ML-r2SCAN+rVV10 gives Fm-3m Cu(111) on C2/m AlNbO4(110) (remark: this method failed a lab check) a work of separation W_sep of 0.90 J m⁻².
an ML model of a dielectric-dependent hybrid with spin–orbit coupling predicts that the Na0.5K0.5TaO3/LaLu0.5Sc0.5O3 interface (substrate: SrTiO3(001)) (remark: this method failed a lab check) has a valence band offset (K0.5Na0.5TaO3 relative to LaSc0.5Lu0.5O3) of -0.63 eV.